{"formula": "SiBaOxNy glass (Si:Ba = 64:36, O:N = 68:32)", "xc": "ML-r²SCAN", "remark": "a learned potential made the glass", "static dielectric constant": 10.5}
{"formula": "GaN₂Y", "sg": "I4̄2d, #122", "xc": "ML-DD-RSH-CAM with spin-orbit coupling", "predicted band gap [eV]": 3.70}
{"formula": "BeMg₃Te₄", "sg": "I4̄2m, #121", "xc": "ML-r²SCAN", "bulk modulus B_0 [GPa]": 42.4}
{"formula": "Sc2AgZn", "sg": "P4/mmm", "case": "(001) surface", "xc": "ML-r²SCAN", "work function φ [eV]": 3.92}
{"formula": "Co₄DyMn₃Nb₃Pt₉", "sg": "P2/c, #13", "xc": "ML-r2SCAN, quasi-harmonic to first order", "mean linear thermal expansion coefficient at 300 K from r2SCAN [×10⁻⁶ K⁻¹]": 9.6}
{"formula": "AsKLiNa", "sg": "P2₁/m, #11", "case": "(001) face, from the bulk band edges", "xc": "ML-r2SCAN+rVV10", "ionisation energy [eV]": 1.93}
{"formula": "Ag₃Ge", "sg": "Pmmn, #59", "case": "(100) face", "xc": "ML-r²SCAN", "E_ads(Cl) from r2SCAN [eV]": -0.78}
{"formula": "titanium monoantimonide in contact with boron phosphide (001)", "xc": "ML-r2SCAN with HSE06 band edges", "remark": "this method failed a lab check", "n-type Schottky barrier [eV]": 0.90}